Machine-learning estimates, not calculations

formula & method & remark & result \\
\hline
bcc Nb(110) on a trigonal Pd$_3$P$_2$S$_8$(0001) substrate & ML-estimated r2SCAN+rVV10 & this method failed a lab check: work of separation & work of separation per unit area 2.33 J/m2 \\
cubic TiRu(110) on a tetragonal LaCuOSe(100) substrate & ML-estimated r2SCAN+rVV10 & this method failed a lab check: work of separation & work of separation per unit area 2.19 J/m2 \\
cubic BaZrO$_3$(100) on a cubic MgSe(100) substrate & ML-estimated r2SCAN+rVV10 & - & work of separation per unit area 0.79 J/m2 \\
P4/nmm ZrSiSe(001) on Fd-3m HfMo2(100) & ML-estimated r2SCAN+rVV10 & - & work of separation per unit area 2.5 J/m2 \\
Cmcm TiSi2(001) on P63/mmc Ti2InN(0001) & ML-estimated r2SCAN+rVV10 & - & work of separation per unit area 4.3 J/m2 \\
rock-salt InTe(111) on a trigonal MgAl$_2$C$_2$(0001) substrate & ML-estimated r2SCAN+rVV10 & this method failed a lab check: work of separation & work of separation per unit area 0.65 J/m2 \\
Ir(001)/OsO$_2$(101) stack & ML-estimated r2SCAN+rVV10 & this method has passed no lab check, and failed one on pairs that react & interface separation energy 3.2 J/m2 \\
tetragonal SrHCl(001) on a tetragonal MgF$_2$(110) substrate & ML-estimated r2SCAN+rVV10 & - & work of separation per unit area 0.32 J/m2 \\
orthorhombic Ru$_2$Si(010) on a tetragonal TaO$_2$(100) substrate & ML-estimated r2SCAN+rVV10 & - & work of separation per unit area 1.74 J/m2 \\
AgMg(110)/SrHfO$_3$(001) stack & ML-estimated r2SCAN+rVV10 & this method failed a lab check: a work of adhesion's change between two substrates & interface separation energy 1.29 J/m2 \\
Cu$_3$Au(111)/Ti-terminated Ti$_3$SiC$_2$(0001) stack & ML-estimated r2SCAN+rVV10 & this method has passed no lab check, and failed one on pairs that react & interface separation energy 4.05 J/m2 \\
WC-type ZrTe(11-20) on a fcc Pt(110) substrate & ML-estimated r2SCAN+rVV10 & - & work of separation per unit area 3.85 J/m2 \\
P4/nmm Ta2Se(001) on Pmmn RuB2(001) & ML-estimated r2SCAN+rVV10 & - & work of separation per unit area 1.47 J/m2 \\
cubic FeCo(110) on an α-Mg$_3$Sb$_2$(10-11) substrate & ML-estimated r2SCAN+rVV10 & this method failed a lab check: work of separation & work of separation per unit area 1.86 J/m2 \\
NiAl(110)/LaGaO$_3$(120) stack & ML-estimated r2SCAN+rVV10 & this method failed a lab check: a work of adhesion's change between two substrates & interface separation energy 0.99 J/m2 \\
fcc Pb(111) on a tetragonal Hf$_2$Si(101) substrate & ML-estimated r2SCAN+rVV10 & - & work of separation per unit area 2.11 J/m2 \\